{"compound": "amorphous lanthanum titanium silicon tantalum oxide (La₀.₅₇Ti₀.₂Si₀.₁₄Ta₀.₀₉O₁.₇₆)", "method": "an ML model of a learned potential", "density [g/cm³]": 5.60}